| Formula | Theory | ΔG_seg (bulk → GB) [eV] |
|---|---|---|
| V solute in W at 900 K | ML-r2SCAN | -0.15 |
| Sc in Pt at 450 K | ML-r2SCAN | -0.20 |
| Au in Ti at 600 K | ML-r2SCAN | -0.34 |
| K solute in Co at 750 K | ML-r2SCAN | -1.86 |
| In solute in Cu at 400 K | ML-r2SCAN | -0.58 |
| Tc solute in Mo at 800 K | ML-r2SCAN | -0.34 |
| Fe solute in Mo at 850 K | ML-r2SCAN | -0.60 |
| Te solute in Ru at 450 K | ML-r2SCAN | -1.04 |
| Sb solute in Ru at 700 K | ML-r2SCAN | -0.77 |
| Cd solute in Al at 650 K | ML-r2SCAN | -0.37 |
| Au in Pt at 650 K | ML-r2SCAN | -0.16 |
| Tl solute in Ta at 550 K | ML-r2SCAN | -0.53 |
| B solute in Al at 450 K | ML-r2SCAN | -0.86 |
| Zr solute in Au at 700 K | ML-r2SCAN | -0.19 |
| H solute in Cu at 750 K | ML-r2SCAN | -0.20 |
| C in Co at 550 K | ML-r2SCAN | -0.68 |
| Hf solute in Ni at 600 K | ML-r2SCAN | -0.90 |
| In solute in Ti at 900 K | ML-r2SCAN | -0.23 |
| H solute in Co at 600 K | ML-r2SCAN | -0.22 |
| Ru solute in Pd at 500 K | ML-r2SCAN | -0.17 |
| Se in Al at 550 K | ML-r2SCAN | -0.91 |
| Tl in Cu at 400 K | ML-r2SCAN | -0.77 |
| F solute in Al at 450 K | ML-r2SCAN | -0.78 |
| Zn solute in Co at 400 K | ML-r2SCAN | -0.16 |